Estimates, from a fitted model

Columns: ML-estimated E_g [eV]; ML-estimated formation enthalpy [eV/atom]; ML-estimated melting temperature [K]
Ba2CaGe2Rh2O10: 2.2, -2.24, 1693
cubic Co0.9Mg0.1O [Fm-3m]: 3.0, -1.46, 1855
Lu0.95Y0.05N: 1.7, -2.00, 3063
Rb0.02Cs0.98Ho2Ag3Te5: 1.3, -0.98, 1260
ZnCr0.3Fe1.7O4: 1.9, -1.85, 1727
RbNbS2O7: 3.8, -1.98, 943
P2SiS2O2F2: 5.0, -1.76, 449
EuFeGeSe4: 1.6, -0.94, 1162
Al1.96Sc0.04GeO5: 7.0, -2.94, 1981
Cu0.576Ca1.344O0.78N0.3: 1.8, -1.84, 1563
Cd0.97Al0.03O [Fm-3m]: 2.6, -1.39, 1593
Ca2Al2Ge2O7: 4.4, -2.79, 1490
Cs2Ti0.25Ge0.75Ag2S4: 2.4, -0.89, 1055
Rb1.85Cs0.15BiAgCl6: 2.7, -1.48, 760
AlZn2CuTe4: 2.1, -0.54, 1341
Li4.4Ga0.6TeO6: 4.7, -2.06, 1366